Calculated results with some random noise added

approximate HSE06 run on wurtzite AlN in P63mc, Ge_Al-N_i complex finished: complex binding energy for total charge +1 = -0.49 eV
approximate HSE06 run on silicon, Ge_Si-Cr_i complex finished: charge-conserving binding energy for Ge_Si(0) + Cr_i(+1) → Ge_Si–Cr_i(+1) = 0.12 eV
approximate HSE06 run on cubic diamond (C), As on C's site next to Sn on C's site (remark: As_C–Sn_C(+1) may not be converged) finished: binding energy (positive if they attract) (Fermi level at the valence band's top) = -2.82 eV
approximate HSE06 run on alpha-Al2O3 in R-3c, Hf on the Al sublattice in the first coordination shell of substitutional Y on the Al site finished: binding energy (positive if they attract) (Fermi level at the valence band's top) = -0.02 eV
approximate HSE06 run on α-quartz SiO2, Zr_Si-K_i pair finished: binding energy with pair and constituents neutral = 1.42 eV
approximate HSE06 run on HfO2 in Pca21, F at a site normally held by O paired with the O monovacancy at nearest-neighbour distance finished: binding energy associated with F_O(+1) + v_O(0) → F_O–v_O(+1) = 0.27 eV
approximate HSE06 run on MgO in Fm-3m, nearest-neighbour configuration of Li at a site normally held by Mg and an empty Mg lattice site (remark: the host may rearrange around Li_Mg–v_Mg(+1)) finished: binding energy for E_F pinned at the valence band's top = 1.22 eV
approximate HSE06 run on alpha-GaN, F on N's site next to Mn on Ga's site finished: binding energy at E_F = mid-gap = 1.57 eV
approximate HSE06 run on 4H-SiC, nearest-neighbour configuration of P at a site normally held by C and Cl occupying one C site finished: binding energy evaluated at the conduction band's bottom = 0.36 eV
approximate HSE06 run on hexagonal La2O3, Ge occupying one La site immediately neighbouring the V_La defect (remark: the host may rearrange around Ge_La–v_La(0); Ge_La–v_La can rearrange into a lower defect; the host may rearrange around v_La(-1)) finished: pair binding energy at total charge 0 = 0.19 eV
approximate HSE06 run on InGaZnO4 in P2/m, interstitial F immediately neighbouring N substituting for O, an ordered alloy (remark: N_O–F_i can rearrange into a lower defect; F_i can rearrange into a lower defect) finished: reaction energy gain for N_O(-1) + F_i(-1) → N_O–F_i(-2) = -0.7 eV
approximate HSE06 run on β-Ga2O3, Zr on the Ga sublattice as a nearest neighbour of the F-on-O substitution finished: neutral binding energy = -0.69 eV
approximate HSE06 run on rutile GeO2, Al on Ge's site next to Ga on Ge's site finished: association energy for Al_Ge(0) + Ga_Ge(0) → Al_Ge–Ga_Ge(0) = 0.04 eV
approximate HSE06 run on monoclinic ZrO2 in P21/c, Mg on Zr's site next to Mg on Zr's site (remark: the host may rearrange around Mg_Zr–Mg_Zr(-1)) finished: binding energy (positive if they attract) (Mg_Zr(-1) + Mg_Zr(0) → Mg_Zr–Mg_Zr(-1)) = 1.44 eV
approximate HSE06 run on c-In2O3, nearest-neighbor pair of magnesium at an indium site and germanium replacing an indium atom finished: reaction energy gain for Ge_In(+1) + Mg_In(-1) → Ge_In–Mg_In(0) = 1.05 eV
approximate HSE06 run on Hf0.5Zr0.5O2 in hafnia's polar orthorhombic form, with Hf and Zr in alternate (001) planes, substitutional W on the Hf site in the first coordination shell of N occupying one O site (remark: a level of N_O–W_Hf may be missing) finished: binding energy of the 0 complex = 0.94 eV
approximate HSE06 run on bulk 2H-WS2, vacancy on the W sublattice immediately neighbouring the V_W defect (remark: v_W–v_W(-3) may not be converged; v_W(-3) may not be converged) finished: equilibrium binding energy at the conduction band's bottom = 0.65 eV
approximate HSE06 run on cubic BN, B vacancy in the first coordination shell of C occupying one N site (remark: C_N–v_B can rearrange into a lower defect) finished: binding energy of the pair in charge state 0 = 2.21 eV
approximate HSE06 run on cubic CaF2, O on the F sublattice directly beside Y at a site normally held by Ca (remark: the host may rearrange around O_F–Y_Ca(+2); the host may rearrange around O_F(+1)) finished: binding energy (positive if they attract) (O_F(+1) + Y_Ca(+1) → O_F–Y_Ca(+2)) = -0.42 eV
approximate HSE06 run on β-Si3N4, substitutional B on the Si site as a nearest neighbour of the O-on-N substitution (remark: the host may rearrange around O_N(-1)) finished: binding energy of the pair in charge state -2 = -0.65 eV
approximate HSE06 run on zinc-blende InP, Sn at a site normally held by In paired with an empty P lattice site at nearest-neighbour distance finished: charge-conserving binding energy for Sn_In(+1) + v_P(-1) → Sn_In–v_P(0) = 0.48 eV